formula  symmetry  system  theory  remark  result
ScIn3F6  No. 87  -  ML-r2SCAN meta-GGA  -  effective mass (holes) 1.93 m0
MnTl2SiAs2Se7  No. 1  -  ML-r2SCAN meta-GGA  -  electronic part of the relative permittivity at the r²SCAN level 7.64
amorphous (Y2O3)0.351(GeO2)0.473(Ta2O5)0.176  -  -  ML-r2SCAN meta-GGA  a learned potential made the glass  formation energy -3.05 eV per atom
interface of β-Al0.25In0.25Ga1.5O3 with β-AlGaO3 on a (−201) β-Al0.75Ga1.25O3 substrate  -  -  an ML model of a dielectric-dependent hybrid+SOC  this method failed a lab check  ΔEv (first layer relative to the second layer) 0.39 eV
CaCu3V4Te12  No. 204  neutral vacant tellurium site, Te-rich regime  ML-r2SCAN meta-GGA  -  E_f 1.38 eV
FrBa2B8AuO3  No. 2  -  ML-r2SCAN meta-GGA  -  effective mass (holes) 0.87 m0
Ta2Rh6B(111) surface  No. 225  -  ML-r2SCAN meta-GGA  -  electron work function 5.16 eV
amorphous (GeO2)0.78(MgO)0.22  -  -  ML-r²SCAN+rVV10  a learned potential made the glass  Young modulus 68 GPa
TiPt8(301) surface  No. 139  -  ML-RPBE  -  CH3 adsorption energy (RPBE) 0.65 eV
Rb2GeOS2  No. 12  -  ML-r²SCAN+rVV10  -  effective mass (holes) 3.6 m0
Cu2ZnSnS3Se  No. 8  neutral vacant zinc site, Zn-rich regime  ML-r²SCAN+rVV10  -  E_f 2.07 eV
OsCu2Pt  No. 139  -  ML-r2SCAN meta-GGA  -  shear modulus of elasticity 82 GPa
V2S3  P21/m  (10-1) surface  an ML model of the study of adsorption in HSE06+D4 (starting from r²SCAN's structures)  -  energy of adsorption of hydrogen from D4-corrected HSE06 0.32 eV
La5Al3Ga2Se13  No. 6  -  ML-HSE06 hybrid DFT  -  estimated electronic band gap 2.00 eV
Cs4Na2NbTl2FeSb5  No. 8  -  ML-r²SCAN+rVV10  -  electron effective mass m* 2.03 m0
Y2Cu6Bi4O15  No. 45  -  ML-r2SCAN meta-GGA  -  low-frequency dielectric constant 24.3